{"compound": "orthorhombic AcZn2", "space_group": "Imma", "method": "ML-r²SCAN", "44 component of the elastic stiffness tensor in Voigt notation [GPa]": 18.0}
{"compound": "TbZr3N2", "space_group": "P63/mmc", "method": "ML-r²SCAN", "44 component of the elastic stiffness tensor in Voigt notation [GPa]": 54.5}